A fitted model's guesses for real and hypothetical materials

hexagonal Eu₆Y₄Fe₅O₂₀ (P6₃mc) by ML-r2SCAN+rVV10 -> shear modulus of elasticity 63 GPa
(101̄7)-oriented rhombohedral Lu₂GeTe surface (R3̄m) by ML-DFT (r2SCAN) -> WF 4.25 eV
Ag(111)/wolframite-type InTaO₄(010) interface by ML-r2SCAN+rVV10 (remark: this method failed a lab check) -> W_sep 1.00 J/m²
triclinic Ca₂(S₂O₅)(SO₃) (P1̄), bismuth substitutional on oxygen, in the growth regime where the defect forms most readily by ML-r2SCAN with HSE06 band edges (remark: further charges may be stable) -> defect formation energy at mid-gap 4.10 eV